Machine-learning estimates, not calculations

At the estimated HSE06 level, substitutional Te on the N site directly beside the Hf_Ga substitutional defect in wurtzite GaN shows a binding energy for Hf_Ga(+1) + Te_N(+1) → Hf_Ga–Te_N(+2) of -0.57 eV.
At the estimated HSE06 level, the first-neighbour pair formed by one B atom in place of a host C atom and a single Te atom replacing C in 4H-SiC (P63mc) (remark: shallow levels aren't counted) shows a ε(+2/+1) above the valence band maximum of 0.04 eV.
At the ML-predicted HSE06 level, the first-neighbour pair formed by substitutional Cu on the Hf site and interstitial F in monoclinic HfO2 (P21/c) shows a binding energy of the neutral pair of 1.36 eV.
At the ML-predicted hybrid DFT (HSE06) level, a complex of a Na interstitial and a vanadium interstitial in θ-Al$_{2}$O$_{3}$ shows a pairing energy ((Na$_{i}$–vanadium$_{i}$)$^{+}$ formed from Na$_{i}^{+}$ + vanadium$_{i}^{0}$, > 0 is attractive) of 0.36 eV.
According to surrogate HSE06, a K_Ga substitution next to Mg in place of one Ga atom in β-Ga2O3 has a binding energy (attraction positive) for K_Ga(-2) + Mg_Ga(-1) → K_Ga–Mg_Ga(-3) of -0.72 eV.